Task: estimate the ML-HSE06 + SOC result for the junction between In₀.₁₂₅Al₀.₁₂₅Ga₀.₇₅As and AlP₀.₀₆₂₅As₀.₉₃₇₅ on GaAs(001) (remark: this method failed a lab check).
Answer: ΔE_v (In₀.₁₂₅Al₀.₁₂₅Ga₀.₇₅As relative to AlAs₀.₉₃₇₅P₀.₀₆₂₅) 0.59 eV

Q: What does ML-HSE06 + SOC give for the junction between GaSb₀.₃₁₂₅As₀.₆₈₇₅ and AlP₀.₁₂₅As₀.₈₇₅ on GaAs₀.₅P₀.₅(110) (remark: this method failed a lab check)?
A: The ΔE_v (GaAs₀.₆₈₇₅Sb₀.₃₁₂₅ relative to AlAs₀.₈₇₅P₀.₁₂₅) is 1.20 eV.

Task: estimate the ML-HSE06 + SOC result for the junction between Ga₀.₁₂₅In₀.₈₇₅As and Al₀.₅In₀.₅As on GaAs(001) (remark: this method failed a lab check).
Answer: ΔE_v (In₀.₈₇₅Ga₀.₁₂₅As relative to In₀.₅Al₀.₅As) 0.40 eV

Task: estimate the ML-HSE06 + SOC result for the junction between Cd₀.₁₂₅Zn₀.₈₇₅Se and Zn₀.₅₆₂₅Hg₀.₄₃₇₅S on InP(001) (remark: this method failed a lab check).
Answer: ΔE_v (Zn₀.₈₇₅Cd₀.₁₂₅Se relative to Hg₀.₄₃₇₅Zn₀.₅₆₂₅S) 0.16 eV

Q: What does ML-HSE06 + SOC give for the junction between Sn₀.₀₆₂₅Ge₀.₉₃₇₅ and Si₀.₅₆₂₅Ge₀.₃₁₂₅Sn₀.₁₂₅ on Si₀.₆₈₇₅Ge₀.₃₁₂₅(001) (remark: this method failed a lab check)?
A: The ΔE_v (Ge₀.₉₃₇₅Sn₀.₀₆₂₅ relative to Si₀.₅₆₂₅Ge₀.₃₁₂₅Sn₀.₁₂₅) is 0.44 eV.

Q: What does ML-HSE06 + SOC give for the junction between Ga₀.₇₅In₀.₂₅Sb and AlSb₀.₆₂₅As₀.₃₇₅ on InAs(001) (remark: this method failed a lab check)?
A: The ΔE_v (In₀.₂₅Ga₀.₇₅Sb relative to AlAs₀.₃₇₅Sb₀.₆₂₅) is 0.69 eV.

Task: estimate the ML-HSE06 + SOC result for the junction between GaAs and MgSe₀.₄₃₇₅S₀.₅₆₂₅ on GaAs(110) (remark: this method failed a lab check).
Answer: ΔE_v (GaAs relative to MgS₀.₅₆₂₅Se₀.₄₃₇₅) 2.16 eV

Task: estimate the ML-HSE06 + SOC result for the junction between Ge₀.₅₉₃₇₅Si₀.₄₀₆₂₅ and Si on GaAs(001) (remark: this method failed a lab check).
Answer: ΔE_v (Si₀.₄₀₆₂₅Ge₀.₅₉₃₇₅ relative to Si) 0.32 eV

Q: What does ML-HSE06 + SOC give for the junction between Cd₀.₇₅Zn₀.₂₅Se and CdSe on CdSe(110) (remark: this method failed a lab check)?
A: The ΔE_v (Zn₀.₂₅Cd₀.₇₅Se relative to CdSe) is 0.04 eV.

Q: What does ML-HSE06 + SOC give for the junction between InP and Ga₀.₃₇₅Al₀.₆₂₅As on Ge(110) (remark: this method failed a lab check)?
A: The ΔE_v (InP relative to Al₀.₆₂₅Ga₀.₃₇₅As) is 0.11 eV.

Q: What does ML-HSE06 + SOC give for the junction between Sn₀.₀₆₂₅Ge₀.₉₃₇₅ and GaSb₀.₄₃₇₅P₀.₅₆₂₅ on Si(001) (remark: this method failed a lab check)?
A: The ΔE_v (Ge₀.₉₃₇₅Sn₀.₀₆₂₅ relative to GaP₀.₅₆₂₅Sb₀.₄₃₇₅) is 0.38 eV.

Task: estimate the ML-HSE06 + SOC result for GaSb/In0.3125Al0.6875Sb on In0.0625Ga0.9375Sb(001) (remark: this method failed a lab check).
Answer: ΔE_v (GaSb relative to In₀.₃₁₂₅Al₀.₆₈₇₅Sb) 0.22 eV

Task: estimate the ML-HSE06 + SOC result for AlP0.375Sb0.625/ZnTe on ZnTe(001) (remark: this method failed a lab check).
Answer: ΔE_v (AlP₀.₃₇₅Sb₀.₆₂₅ relative to ZnTe) 0.19 eV

Q: What does ML-HSE06 + SOC give for the junction between AlSb₀.₅P₀.₅ and Ga₀.₆₂₅In₀.₃₇₅As on In₀.₄₉₈Ga₀.₅₀₂As(001) (remark: this method failed a lab check)?
A: The ΔE_v (AlP₀.₅Sb₀.₅ relative to In₀.₃₇₅Ga₀.₆₂₅As) is -0.16 eV.

Task: estimate the ML-HSE06 + SOC result for the junction between In₀.₀₆₂₅Al₀.₁₂₅Ga₀.₈₁₂₅As₀.₇₅P₀.₂₅ and Ga₀.₅In₀.₅As on InP(001) (remark: this method failed a lab check).
Answer: ΔE_v (In₀.₀₆₂₅Al₀.₁₂₅Ga₀.₈₁₂₅As₀.₇₅P₀.₂₅ relative to In₀.₅Ga₀.₅As) 0.04 eV

Q: What does ML-HSE06 + SOC give for GaAs/In0.125Al0.6875Ga0.1875As0.5625Sb0.4375 on AlP(001) (remark: this method failed a lab check)?
A: The ΔE_v (GaAs relative to In₀.₁₂₅Al₀.₆₈₇₅Ga₀.₁₈₇₅As₀.₅₆₂₅Sb₀.₄₃₇₅) is -0.36 eV.

Q: What does ML-HSE06 + SOC give for CdTe/Hg0.375Cd0.625Se0.5625Te0.4375 on CdSe0.75Te0.25(001) (remark: this method failed a lab check)?
A: The ΔE_v (CdTe relative to Hg₀.₃₇₅Cd₀.₆₂₅Se₀.₅₆₂₅Te₀.₄₃₇₅) is 0.21 eV.

Q: What does ML-HSE06 + SOC give for AlAs/InAs0.75P0.25 on InP(001) (remark: this method failed a lab check)?
A: The ΔE_v (AlAs relative to InAs₀.₇₅P₀.₂₅) is -0.40 eV.

Q: What does ML-HSE06 + SOC give for the junction between AlAs and In₀.₅Al₀.₅As₀.₆₂₅P₀.₃₇₅ on GaAs(001) (remark: this method failed a lab check)?
A: The ΔE_v (AlAs relative to In₀.₅Al₀.₅As₀.₆₂₅P₀.₃₇₅) is -0.24 eV.

Q: What does ML-HSE06 + SOC give for the junction between GaAs and In₀.₁₈₇₅Ga₀.₈₁₂₅As₀.₉₃₇₅Sb₀.₀₆₂₅ on GaAs(001) (remark: this method failed a lab check)?
A: The ΔE_v (GaAs relative to In₀.₁₈₇₅Ga₀.₈₁₂₅As₀.₉₃₇₅Sb₀.₀₆₂₅) is -0.20 eV.

Task: estimate the ML-HSE06 + SOC result for the junction between Ga₀.₈₁₂₅Al₀.₁₈₇₅As and Ga₀.₂₅Al₀.₇₅As on GaSb(110) (remark: this method failed a lab check).
Answer: ΔE_v (Al₀.₁₈₇₅Ga₀.₈₁₂₅As relative to Al₀.₇₅Ga₀.₂₅As) 0.28 eV

Task: estimate the ML-HSE06 + SOC result for the junction between Al₀.₂₅Ga₀.₇₅As₀.₃₁₂₅P₀.₆₈₇₅ and Ga₀.₆₈₇₅Al₀.₃₁₂₅As on In₀.₅Ga₀.₅P(001) (remark: this method failed a lab check).
Answer: ΔE_v (Al₀.₂₅Ga₀.₇₅As₀.₃₁₂₅P₀.₆₈₇₅ relative to Al₀.₃₁₂₅Ga₀.₆₈₇₅As) -0.16 eV

Task: estimate the ML-HSE06 + SOC result for the junction between Al₀.₃₁₂₅In₀.₆₈₇₅As and AlSb on InP(001) (remark: this method failed a lab check).
Answer: ΔE_v (In₀.₆₈₇₅Al₀.₃₁₂₅As relative to AlSb) -0.59 eV

Q: What does ML-HSE06 + SOC give for the junction between Ga₀.₈₇₅In₀.₁₂₅Sb and Zn₀.₆₂₅Hg₀.₃₇₅S on GaAs(001) (remark: this method failed a lab check)?
A: The ΔE_v (In₀.₁₂₅Ga₀.₈₇₅Sb relative to Hg₀.₃₇₅Zn₀.₆₂₅S) is 2.10 eV.